Properties predicted by machine learning for materials that may not exist (not simulated directly)

According to ML-r²SCAN+rVV10, CsRbIrCl2F4 in I4/mmm has an electron effective mass of 22.4 m_e.
At the ML-r²SCAN+rVV10 level, LuTeO4 in P-1 shows an electron effective mass of 1.35 m_e.
According to ML-DFT-r2SCAN, RbLiZn3O4 in Cm has an electron effective mass of 0.32 m_e.
At the ML-DFT-r2SCAN level, F4 Hg1 Rb1 in C2/c, #15 shows an electron effective mass of 13.5 m_e.
According to ML-r²SCAN, without spin-orbit coupling, over all directions, CsRbHf4As6O24 in Immm has an electron effective mass of 0.57 m_e.
According to ML-DFT-r2SCAN, Ag1 F4 Y1 in P4/mmm, #123 has an electron effective mass of 0.59 m_e.
At the ML-DFT-r2SCAN level, RbKAs2O6 in C2/c shows an electron effective mass of 0.59 m_e.
According to ML-DFT-r2SCAN, Ba7HgTe7 in P1 has an electron effective mass of 0.85 m_e.